Properties predicted by machine learning for real and hypothetical materials

1. PtCoY2O6 in P2_1/c: ML-HSE06 hybrid DFT high-frequency dielectric constant 5.14
2. amorphous Si0.56Sr0.3Y0.14O1.63: ML-r²SCAN with HSE06's shift (remark: a learned potential made the glass; this method failed a lab check) estimated Tauc gap 6.29 eV
3. Ni3HfSi2 in C2/m, (11-3) slab: ML-r2SCAN meta-GGA adsorption energy E_ads of H at the r2SCAN level -0.83 eV
4. ordered Rb0.5Na1.5Ga2Se3 in C2/m, (310) slab: ML-r²SCAN+rVV10 γ_surf 0.48 J/m²
5. cubic CuI(110)/monoclinic V2O5(001) interface: ML-r²SCAN+rVV10 (remark: this method failed a lab check) work of separation per unit area 0.32 J/m²
6. MnPr2BaO5 in F-43m, (311) slab, from the bulk band edges: ML-r2SCAN meta-GGA (remark: 4f levels left out) ionisation energy 3.13 eV
7. Ca4Ni3(CN)2C in C2/m, neutral N vacancy, N-rich: ML-r2SCAN meta-GGA formation energy 2.49 eV
8. ordered CdSe0.875S0.125 in F-43m: ML-r²SCAN+rVV10 (remark: without LO-TO splitting) highest Γ-point phonon frequency 240 cm^-1
9. tetragonal Zr3GeO8(103) on trigonal SrMg2Bi2(10-11): ML-r²SCAN+rVV10 with HSE06 band edges Ev(Zr3GeO8) - Ev(SrMg2Bi2) -4.23 eV
10. amorphous Si0.52Al0.37Ti0.11O1.815: an ML model of a learned potential density (d) 2.47 g/cm^3
11. Pb6MoO6(BO3)2 in Cmcm: ML-r²SCAN+U and HSE06 static εr 22.4
12. Ni2V2O7 in C2/m, (001) surface, from the bulk band edges: ML-HSE06 hybrid DFT ionisation energy 8.11 eV